Estimated by a model fitted to DFT

Formula, Symmetry, System, Functional, Result
polar orthorhombic HfO2, -, As_O-W_Hf pair, estimated HSE06, energy released by the reaction As_O(-1) + W_Hf(+1) → As_O–W_Hf(0) 1.3 eV
beta-Ga2O3, C2/m, 1NN complex of the Zn_Ga substitutional defect with a single Mo atom replacing Ga, ML-predicted HSE06, binding energy (positive if they attract) (between neutral defects) 2.68 eV
β-Si3N4, -, complex of Mn on the Si site and a Si atom occupying a N site, ML-HSE06, energy released by the reaction Mn_Si(0) + Si_N(+1) → Mn_Si–Si_N(+1) 2.15 eV
4H-SiC, P63mc, S substituting for C in the first coordination shell of Zn occupying one C site, estimated HSE06, binding energy (positive if they attract) (between neutral defects) 4.28 eV
α-Al2O3, R-3c, nearest-neighbour configuration of the Cu_i defect and Zr substituting for Al, estimated HSE06, fixed-charge binding energy for Zr_Al(-1) + Cu_i(+1) → Zr_Al–Cu_i(0) 1.8 eV
monoclinic ZrO2, -, Mo_Zr substitution paired with Se on the O site, estimated HSE06, pair binding energy at total charge +2 0.45 eV
zinc-blende GaAs, F-43m, Li interstitial immediately neighbouring the Si_As substitutional defect, surrogate HSE06, pair binding energy for a Fermi level at the conduction band's bottom 0.37 eV
α-quartz SiO2, -, nearest-neighbor pair of niobium in place of one silicon atom and germanium on the silicon site, ML-estimated HSE06, pair binding energy (Ge_Si(0) + Nb_Si(0) → Ge_Si–Nb_Si(0)) 0.11 eV
Ge-I, -, Zn on Ge's site next to interstitial Ge, ML-predicted HSE06, energy released by the reaction Zn_Ge(-2) + Ge_i(+2) → Zn_Ge–Ge_i(0) 1.9 eV
wurtzite ZnO, -, nearest-neighbor pair of a vacancy on the Zn site and a Lu atom occupying a Zn site, ML-estimated HSE06, association energy for Lu_Zn(+1) + v_Zn(-1) → Lu_Zn–v_Zn(0) 0.91 eV
molybdenite (MoS2), P63/mmc, Re replacing a Mo atom beside substitutional Re on the Mo sublattice, ML-predicted HSE06, binding energy (positive if they attract) (between neutral defects) 0.26 eV
wurtzite GaN, -, interstitial O paired with substitutional Be on the Ga site at nearest-neighbour distance, estimated HSE06, energy gain upon Be_Ga(0) + O_i(+1) → Be_Ga–O_i(+1) 1.66 eV